* ZnCdSe₂ [Cmmm, No. 65]: ML-r²SCAN+rVV10 shear modulus 18.8 GPa
* Sr₃BiN [P6₃/mmc, No. 194]: ML-r²SCAN shear modulus 24.2 GPa
* Cs₆NpO₆ [P3̄, No. 147]: ML-r²SCAN shear modulus 11.3 GPa
* TiVN2 [C2/c]: ML-r²SCAN shear modulus 189 GPa
* Mg₃RuLa₃ [P6₃/mmc, No. 194]: ML-r²SCAN shear modulus 18.3 GPa
* TaVSn₆ [P4/mmm, No. 123]: ML-r²SCAN shear modulus 45.2 GPa
* MgHfSe₃ [R3̄, No. 148]: ML-r²SCAN shear modulus 31.5 GPa
* Ti₂RuSn [Fm3̄m, No. 225]: ML-GGA-PBEsol shear modulus 32.7 GPa
* Ba₆La₁₁Sc₃Bi₅Se₁₃ [Pmmm, No. 47]: ML-r²SCAN+rVV10 shear modulus 30.5 GPa
* Re₆InAs₁₃ [R3m, No. 160]: ML-r²SCAN shear modulus 102 GPa
* Ga2CrVO6 [R3]: ML-r²SCAN shear modulus 91 GPa
* BiSbS2Se [R3m]: ML-r²SCAN+rVV10 shear modulus 21.0 GPa